Neural-network predictions for real and hypothetical materials (not calculations).

## (11-20)-oriented ScZrCoNiAs2 surface (R3m, rhombohedral)
an ML model of the study of adsorption in HSE06 (starting from r²SCAN's structures) results
CO adsorption energy (HSE06): -2.37 eV

## non-crystalline Nb40N54H6 (at.%, mass density 2.984 g cm⁻³)
ML-r²SCAN+rVV10 results
remark: a learned potential made the glass
elastic modulus: 308 GPa

## non-crystalline (ZnO)0.576(SnO2)0.294(Ga2O3)0.13
ML-r²SCAN+rVV10 results
remark: a learned potential made the glass
formation energy per atom (E_form): -1.73 eV/atom

## CaCu2(BO3)2 (I-42m), (101) surface, from the bulk band edges
ML-hybrid DFT (HSE06) results
E_vac − E_VBM: 6.35 eV